Estimates, from a fitted model

Ce0.02Eu0.98S possesses an ML-estimated elastic constant C11 of 129 GPa.